Rough figures, taken from calculations and perturbed at random.

Note on PbRh on amorphous Al2O3 (remark: a learned potential made the glass): unrelaxed W_sep with approximate r²SCAN is about 0.13 J/m².
The approximate r²SCAN functional places the unrelaxed W_sep for a crystalline Mo3TaN4 gate electrode on amorphous HfSiO4 (remark: a learned potential made the glass) at 1.2 J/m².
The unrelaxed W_sep obtained with approximate r²SCAN for a crystalline MoTiC2 gate electrode on amorphous HfO2, with 7 O/nm² at the interface (remark: a learned potential made the glass) is 3.10 J/m².
Method: approximate r2SCAN+rVV10; property: unrelaxed work of adhesion; structure: ML SnS2 in contact with Mg (0001) (remark: the sheet didn't stay whole); value: 9.0 J/m².
Question: For ML PtS2 in contact with Os (10-10) (remark: the sheet didn't stay whole), what is the unrelaxed work of adhesion in approximate r2SCAN+rVV10? Answer: about 2.88 J/m².
Note that the approximate r²SCAN unrelaxed W_sep for a largely disordered Mg gate electrode on amorphous ZrO2, with 2 O/nm² at the interface (remark: a learned potential made the glass) is 3.1 J/m².
In the case of a crystalline VAlN2 gate electrode on amorphous ZrO2, with 7 O/nm² at the interface (remark: a learned potential made the glass), the unrelaxed W_sep from approximate r²SCAN is about 5.34 J/m².
The approximate r2SCAN+rVV10 result for the unrelaxed work of adhesion of ML BiOBr in contact with RhTe2 is about 0.20 J/m².
The approximate r²SCAN prediction for the unrelaxed W_sep of a Cr3Zr gate electrode on amorphous Al2O3 (remark: a learned potential made the glass) is 3.66 J/m².
Estimated unrelaxed W_sep for a GaZr gate electrode on amorphous HfO2 (remark: a learned potential made the glass) (approximate r²SCAN): 2.68 J/m².
Property: unrelaxed W_sep; system: a crystalline AlHf gate electrode on amorphous HfSiO4, with 4.5 O/nm² at the interface (remark: a learned potential made the glass); approximate r²SCAN value: about 2.6 J/m².
